(1 1 2) CoNbP surface in Pnma, orthorhombic by ML-DFT-r2SCAN -> work function φ 4.33 eV